A fitted model's guesses for materials that may not exist (not simulated directly).

Compound	Functional	Interfacial energy [J/m²]
Nb5Te4 on top of CdS(0001)	ML-r2SCAN meta-GGA	0.0
Lu3Si5 on top of BeTe(001)	ML-r2SCAN meta-GGA	0.1
PtGe on InGaP2(001)	ML-r2SCAN meta-GGA	0.7
Y on top of H-terminated diamond(110)	ML-r2SCAN meta-GGA	0.0
CaGe on top of 4H-SiC(000-1)	ML-r2SCAN meta-GGA	1.8
FeCo2Ga on top of GaN(0001)	ML-r2SCAN meta-GGA	2.7
HfNi2Si2 on AlSb(001)	ML-r2SCAN meta-GGA	1.2
ScSe on ZnO(0001)	ML-r2SCAN meta-GGA	-3.9
TiAl on top of Ga2AsP(110)	ML-r2SCAN meta-GGA	0.3
Ti2Ga3 on 4H-SiC(0001)	ML-r2SCAN meta-GGA	1.6
Ta2Ni on Si(110)	ML-r2SCAN meta-GGA	0.2
Pd2Ge on top of ZnSe(110)	ML-r2SCAN meta-GGA	1.2
CuAl on 3C-SiC(110)	ML-r2SCAN meta-GGA	2.3
TaNi2Ga on top of SiGe(001)	ML-r2SCAN meta-GGA	0.6
ScSe on top of ZnO(10-10)	ML-r2SCAN meta-GGA	-3.2
Tb on top of 3C-SiC(110)	ML-r2SCAN meta-GGA	0.8
Ni3Sb on top of CdZnTe2(110)	ML-r2SCAN meta-GGA	0.8
Ni5Ga3 on 4H-SiC(000-1)	ML-r2SCAN meta-GGA	1.4
NiSb on top of InAlP2(110)	ML-r2SCAN meta-GGA	0.9
ScRu on top of CdSe(0001)	ML-r2SCAN meta-GGA	-0.8
Zr5Te4 on top of H-terminated diamond(111)	ML-r2SCAN meta-GGA	-0.3
ScPd on top of Ga2AsSb(001)	ML-r2SCAN meta-GGA	0.1
YRh5 on top of Ge(110)	ML-r2SCAN meta-GGA	-1.5
YRh5 on top of β-Ga2O3(001)	ML-r2SCAN meta-GGA	-0.1